ML estimates:

We ran ML-r²SCAN+rVV10 on CuZn(110) on SiC(10−10) (4H structure) (remark: this method failed a lab check) and found that its work of separation W_sep is 2.7 J m-2.